Rough figures, taken from calculations and perturbed at random.

The approximate HSE06 value of the energy at the substitutional site in the third Si atomic layer relative to the main interface site for Si<sub>0.5</sub>Ge<sub>0.5</sub> on (001) Si with Sb substitution for either Ge or Si at the interface (1.69×10¹⁴ atoms/cm²) (remark: the alloy is an ordered stand-in) is -0.01 eV.
Within approximate HSE06, the relative energy (substituting for Ga in atomic layer 3 of GaAs, vs. main interface site) for Si_Al or Si_Ga at the Al<sub>0.25</sub>Ga<sub>0.75</sub>As/GaAs(001) interface (1.56×10¹⁴ atoms/cm²) comes to 0.01 eV.
For Te_As or Te_P at the In<sub>0.5</sub>Ga<sub>0.5</sub>P/GaAs(001) interface (1.56×10¹⁴ atoms/cm²), the substitutional impurity energy on the phosphorus site in the bulk region of In<sub>0.5</sub>Ga<sub>0.5</sub>P, referenced to the principal interface site at the approximate r²SCAN level of theory is 0.0 eV.
The predicted energy of an interstitial in bulk Si relative to the main interface site for Na_i at the Si/Si<sub>0.75</sub>Ge<sub>0.25</sub>(001) heterointerface (1.66×10¹⁴ atoms/cm²) (remark: the alloy is an ordered stand-in), using approximate HSE06, is about 0.2 eV.
Our approximate HSE06 estimate of the energy change on moving the impurity from the main interface site to the Ge site in the first atomic layer of Si<sub>0.5</sub>Ge<sub>0.5</sub> for As in place of Ge or Si at the interface of Si0.5Ge0.5 on Ge(001) (1.55×10¹⁴ per cm²) (remark: the alloy is an ordered stand-in) is 0.1 eV.
When Sc substituting for Al, Ga or In at the In<sub>0.5</sub>Al<sub>0.5</sub>P/In<sub>0.5</sub>Ga<sub>0.5</sub>P(001) interface (1.55×10¹⁴ atoms/cm²) is treated with approximate r²SCAN, the substitutional impurity energy on the gallium site in the bulk region of In<sub>0.5</sub>Ga<sub>0.5</sub>P, referenced to the principal interface site is about 0.0 eV.
For a system consisting of P in place of Ge or Si at the interface of Si0.5Ge0.5 on Si(110) (1.19×10¹⁴ per cm²) (remark: the alloy is an ordered stand-in), the approximate HSE06 energy at the substitutional site in the third Si atomic layer relative to the main interface site is -0.03 eV.
According to approximate HSE06, the energy on the substitutional site in the interior of Si relative to the main interface site for Si<sub>0.5</sub>Ge<sub>0.5</sub> on (001) Si with Zn substitution for either Ge or Si at the interface (1.69×10¹⁴ atoms/cm²) (remark: the alloy is an ordered stand-in) equals about 0.53 eV.
Entry for tin occupying germanium or silicon sites at the interface of silicon grown on (001)-oriented Si<sub>0.75</sub>Ge<sub>0.25</sub> (1.66×10¹⁴ atoms/cm²) (remark: the alloy is an ordered stand-in): approximate r²SCAN energy change on moving the impurity from the main interface site to the Si site in the first atomic layer of Si<sub>0.75</sub>Ge<sub>0.25</sub> = 0.0 eV.
With the approximate HSE06 functional, the energy on the substitutional site in the interior of Ge relative to the main interface site for Pb in place of Ge or Si at the interface of Ge on Si0.25Ge0.75(001) (1.59×10¹⁴ per cm²) (remark: the alloy is an ordered stand-in) works out to 0.0 eV.
[approximate r²SCAN] The energy to move the impurity from the main interface site to the N site in the fourth atomic layer of GaN for the AlN/GaN(0001) heterostructure with an interfacial N atom replaced by C (2.85×10¹⁴ atoms/cm²) is -0.05 eV.
The energy on the substitutional site in the interior of Si relative to the main interface site for Bi in place of Ge or Si at the interface of Ge on Si(110) (1.59×10¹⁴ per cm²), according to approximate HSE06, is about 0.09 eV.
In the case of the InAs/GaSb(001) heterostructure with an interfacial Ga atom replaced by B (1.33×10¹⁴ atoms/cm²), the energy to move the impurity from the main interface site to the Ga site in the fourth atomic layer of GaSb from approximate HSE06 is about -0.02 eV.
Property: energy difference ΔE for Si-site substitution in the first Si atomic layer, measured from the main interface site; system: Si<sub>0.5</sub>Ge<sub>0.5</sub> on (111) Si with Sb substitution for either Ge or Si at the interface (1.95×10¹⁴ atoms/cm²) (remark: the alloy is an ordered stand-in); approximate r²SCAN value: 0.00 eV.
With approximate r²SCAN, the relative energy (Ge site in the 2nd atomic layer of Si<sub>0.5</sub>Ge<sub>0.5</sub> vs. main interface site) for Si<sub>0.5</sub>Ge<sub>0.5</sub> on (110) Si with Bi substitution for either Ge or Si at the interface (1.19×10¹⁴ atoms/cm²) (remark: the alloy is an ordered stand-in) is 0.01 eV.
